Surrogate-model predictions for materials that may not exist (not first-principles results)

We ran ML-r2SCAN on Ca2Ta15AlAg3Sn16 [P3m1] and found that its rms Fermi velocity is 3.39 ×10⁵ m/s. When Sc3GeN [P4/mbm] is calculated with ML-r2SCAN, the volume is 16.5 Å³ per atom.